| Formula | Functional | Remark | Work of separation W_sep [J/m2] |
|---|---|---|---|
| VCl3 bilayer | ML-r2SCAN+rVV10 | this method failed a lab check | 0.20 |